A fitted model's guesses for materials that may not exist (not calculations):

Ag2HgI4 (I-42m) was studied in ML-r2SCAN+rVV10, where its electron mass (in the ab plane) equals 0.279 m_e.
Zr3Ru2In (P4/mmm) was studied in ML-r2SCAN meta-GGA, where its lowest plasmon equals 13.2 eV.